| formula | symmetry | functional | ρλ along the most favorable axis [×10⁻¹⁶ Ω m²] |
|---|---|---|---|
| Na3Eu3AlP4 | P63mc | ML-r²SCAN | 428 |
| AlZnZr3 | Cmcm | ML-r²SCAN | 17.1 |